crystal & symmetry & method & G [GPa] \\
\hline
Cs2(FS2)(FS3) & Ima2 & ML-r2SCAN+rVV10 & 6.0 \\